Estimated by a model fitted to DFT

{"compound": "TiSi (001) deposited on AuSn (0001)", "method": "estimated r²SCAN+rVV10", "work of separation W_sep [J/m^2]": 2.55}
{"compound": "Li (100) deposited on HfH2 (101)", "method": "estimated r²SCAN+rVV10", "work of separation W_sep [J/m^2]": 1.28}
{"compound": "V5Si3 (101) deposited on CdAs2O6 (10-11)", "method": "estimated r²SCAN+rVV10", "remark": "this method failed a lab check: work of separation", "work of separation W_sep [J/m^2]": 3.16}
{"compound": "AuSn4 (110) deposited on Sr2Nb5O9 (001)", "method": "estimated r²SCAN+rVV10", "work of separation W_sep [J/m^2]": 0.96}
{"compound": "Ni2Si (100) deposited on Ca3V2O8 (100)", "method": "estimated r²SCAN+rVV10", "remark": "this method failed a lab check: work of separation", "work of separation W_sep [J/m^2]": 1.27}
{"compound": "MoP (10-10) deposited on Gd2Ti2O7 (100)", "method": "estimated r²SCAN+rVV10", "remark": "this method failed a lab check: work of separation", "work of separation W_sep [J/m^2]": 1.32}
{"compound": "tetragonal YSi2 (001) deposited on MgAs4 (100)", "method": "estimated r²SCAN+rVV10", "remark": "this method failed a lab check: work of separation", "work of separation W_sep [J/m^2]": 0.89}
{"compound": "Cr3Si (111) deposited on RuAs2 (001)", "method": "estimated r²SCAN+rVV10", "remark": "this method failed a lab check: work of separation", "work of separation W_sep [J/m^2]": 3.78}
{"compound": "VB (001) deposited on NbIr3 (110)", "method": "estimated r²SCAN+rVV10", "work of separation W_sep [J/m^2]": 6.31}
{"compound": "AuI (001) deposited on Sr4As2O (001)", "method": "estimated r²SCAN+rVV10", "work of separation W_sep [J/m^2]": 0.36}
{"compound": "ThN (100) deposited on CaNb2O6 (010)", "method": "estimated r²SCAN+rVV10", "remark": "this method failed a lab check: work of separation", "work of separation W_sep [J/m^2]": 2.18}
{"compound": "hexagonal Co (10-11) deposited on Si2CN4 (100)", "method": "estimated r²SCAN+rVV10", "remark": "this method failed a lab check: work of separation", "work of separation W_sep [J/m^2]": 2.02}
{"compound": "Fd-3m YIr2(111) on P4/nmm TmOI(001)", "method": "estimated r²SCAN+rVV10", "remark": "this method failed a lab check: work of separation", "work of separation W_sep [J/m^2]": 1}
{"compound": "ZnPtF6 (01-12) deposited on AlInN2 (010) [wurtzite (10-10)]", "method": "estimated r²SCAN+rVV10", "work of separation W_sep [J/m^2]": 1.15}
{"compound": "LaRh (111) deposited on Ir2P (100)", "method": "estimated r²SCAN+rVV10", "work of separation W_sep [J/m^2]": 3.79}
{"compound": "Im-3m Li(110) on P-31m Li2ZrF6(10-10)", "method": "estimated r²SCAN+rVV10", "remark": "this method failed a lab check: work of separation", "work of separation W_sep [J/m^2]": 0.42}